crystal; space group; theory; G-modulus [GPa]
NiAg2Au2; P3m1; ML-DFT (r2SCAN); 32.7